Machine-learning estimates, not calculations

Crystal & Space group & System & Functional & Remark & Result \\
\hline
monoclinic ZrO2 & P21/c & Ca on Zr's site next to interstitial vanadium (V, which isn't a vacancy) & ML-estimated HSE06 & shallow levels aren't counted & transition level ε(2-/3-) measured from the VBM 5.19 eV \\
AlN & - & Fe–Y complex (FeAl–YAl) & ML-predicted HSE06 & - & association energy (> 0 is attractive) for neutral defects 0.09 eV \\
rutile TiO$_{2}$ & P4$_{2}$/mnm & F–Hf complex (FO–HfTi) & ML-predicted HSE06 & - & association energy (> 0 is attractive) for neutral defects -0.1 eV \\
3C-SiC & F$\bar{4}$3m & Al–Sb complex (AlSi–SbC) & estimated HSE06 & - & association energy (> 0 is attractive) for neutral defects 2.6 eV \\
Ge & - & Sb–N complex (Sb$_{\mathrm{Ge}}$–N$_{\mathrm{i}}$) & surrogate HSE06 & - & association energy (> 0 is attractive) for Sb$_{\mathrm{Ge}}$ (q = +1) + N$_{\mathrm{i}}$ (q = 0) ⇌ (Sb$_{\mathrm{Ge}}$-N$_{\mathrm{i}}$) (q = +1) 0.21 eV \\
zinc-blende SiGe & F-43m & vacancy of Si next to interstitial Fe, an ordered alloy & estimated HSE06 & - & association energy (> 0 is attractive) for V$_{\mathrm{Si}}$ (q = -1) + Fe$_{\mathrm{i}}$ (q = +1) ⇌ (V$_{\mathrm{Si}}$-Fe$_{\mathrm{i}}$) (q = 0) 1.36 eV \\
HfO2 & Pca21 & Y on Hf's site next to interstitial vanadium (V, which isn't a vacancy) & ML-estimated HSE06 & - & association energy (> 0 is attractive) for Y$_{\mathrm{Hf}}$ (q = -1) + vanadium$_{\mathrm{i}}$ (q = -2) ⇌ (Y$_{\mathrm{Hf}}$-vanadium$_{\mathrm{i}}$) (q = -3) 0.03 eV \\
zircon-type HfSiO$_{4}$ & I4$_{1}$/amd & Ar$_{\mathrm{i}}$ migration, net charge 0 & estimated r2SCAN & - & migration barrier 0.19 eV \\
InP & - & N$_{\mathrm{i}}$ migration, doubly positive & estimated r2SCAN & - & migration barrier 1.53 eV \\
2H-MoS$_{2}$ & - & O–Sn complex (OS–SnMo) & estimated HSE06 & shallow levels aren't counted & transition level ε(0/-) measured from the VBM 0.2 eV \\
GaN & - & P–Sr complex (PN–SrGa) & surrogate HSE06 & shallow levels aren't counted & transition level ε(4+/+) measured from the VBM 0.48 eV \\
alpha-quartz SiO2 & P3221 & Hf on Si's site next to Te on O's site & ML-HSE06 & - & association energy (> 0 is attractive) for Hf$_{\mathrm{Si}}$ (q = 0) + Te$_{\mathrm{O}}$ (q = 0) ⇌ (Hf$_{\mathrm{Si}}$-Te$_{\mathrm{O}}$) (q = 0) 0.44 eV \\